Ce3InN (Pm-3m), (221) surface; ML-DFT-r2SCAN; E_surf: 1.15 J/m²
NiPtO2 (Pmmm); ML-DFT-r2SCAN; elastic shear modulus: 48.4 GPa
amorphous Sc61Ti23Bi16 oxide; ML-r2SCAN+rVV10 (remark: a learned potential made the glass); material density: 4.97 g/cc
amorphous In32Sb24Te44; ML-r2SCAN+rVV10 (remark: a learned potential made the glass); material density: 5.98 g/cc
V2Si (I4/mcm); ML-DFT-r2SCAN; resistivity ρ at 300 K: 75 μΩ·cm
rhombohedral Bi1 O3 Y1 (R-3c, #167); ML-DFT-r2SCAN; direction-averaged coefficient of linear thermal expansion (CLTE) at 300 K: 4.7 ppm/°C
hexagonal Ir1 Rh1 Sn1 Sr2 Zn12 (P6_3/mmc, #194); ML-DFT-r2SCAN; plasma energy: 3.42 eV
orthorhombic Cs2 O2 Pd1 Rb1 (Pnnm, #58); ML-DFT-r2SCAN; E_f: -1.00 eV atom⁻¹